Estimates, from a fitted model

ML-estimated melting point [K]
Rb₁.₇₂Cs₀.₂₈TeBr₆ 954
K₃MnN₇ (potassium manganese nitride) 679
Hf₃PbO₈ (hafnium lead oxide) 2141
Li₈In₂O₇ (lithium indium oxide) 1631
Na₉Gd₂YBr₁₈ (sodium gadolinium yttrium bromide) 846
Li₂CdAu intermetallic 993
trigonal Er₂CBr₂ (P3̄m1) 1508
Li₂ZrCdS₄ (lithium zirconium cadmium sulfide) 1347
P₅Ga₃ 1188
Sc0.59Mn0.41 1311
K₂GdBr₅ (potassium gadolinium bromide) 871
GdIr 2007
Y₂₆Mn₈In₉ intermetallic 1385
Ni₀.₄₄As₀.₅₆O₂ 1423
KLi₂AuN₂ (potassium lithium gold nitride) 870
Ag5Te3 1059
cubic BiS₁₃ (bismuth sulfide) (Fm3̄c) 512
K₆RbPr₃GeI₁₈ 793
ZnBr2(Na2O)6 1113
TaRu₄ intermetallic 2239
Yb₅Ni₃ intermetallic 920
K₂Ca₂La₃Te₃Br₉ 1037
Fe3Re6Sb2O27 1001
Mg₂Mn₃O₁₃PdTi₂ 1629
C₁₀H₄O₄Se₄ 526
Gd₃In intermetallic 1561
Cs2VCu2S4 1272
Ag3Cu2F7 (I4/mmm) 836
Na3Cr2F9 1180
K3LaRe2O10 1184
hexagonal Lu₅Al₃ intermetallic (P6₃/mcm) 1474
Ce₂Ni₁₇ intermetallic 1546